ML-r2SCAN gives iron dissolved at low concentration in Sb (antimony) (space group Im-3m) an enthalpy of dissolution of the solute from its elemental form of 1.0 eV.
ML-r2SCAN predicts that Mn2Zn3CdGePt5 (space group F-43m) has a shear modulus μ of 30 GPa.
ML-r2SCAN predicts that non-crystalline Al0.69La0.12Hf0.11Si0.08O1.433N0.108 (remark: a learned potential made the glass) has a static k value of 12.
ML-r2SCAN gives the (110) surface of Zr4O (space group Pm-3m) a WF of 3.3 eV.
ML-HSE06 on a learned potential's paths predicts that Rb migration by the interstitial mechanism in RbPuO3 (space group Pm-3m) (charge: 2, path: the easiest) has an E_mig of 0.3 eV.
ML-r2SCAN predicts that BaMgGeO4 (space group P6_3) has a formation energy per atom of -2.6 eV/atom.
ML-r2SCAN+rVV10 gives non-crystalline In0.65Hf0.29Y0.06O1.301N0.23 (remark: a learned potential made the glass) an energy of formation ΔEf of -2.3 eV/atom.
ML-r2SCAN on a learned potential's paths gives O vacancy hopping in Dy2Ti2O7 (dysprosium titanate) (space group Fd-3m) (ion charge: -2, path: the easiest) an E_mig of 0.4 eV.
ML-HSE06 predicts that DyBi2O4I (space group P4/mmm) has an optical dielectric constant of 5.7.
ML-HSE06 gives a W-for-Sb substitution in Ga4Sb3As (space group I-42m) (remark: further charges may be stable) a (0/-) defect level above the top of the valence band of 0.2 eV.
ML-r2SCAN with HSE06's shift gives amorphous As19Ga22Te59 (remark: a learned potential made the glass; this method failed a lab check) an estimated Tauc bandgap Eg of 0.8 eV.
ML-HSE06 predicts that a F-for-S substitution in HgCdSeS (space group R3m) (remark: further charges may be stable) has a (+/0) defect level above the top of the valence band of 0.7 eV.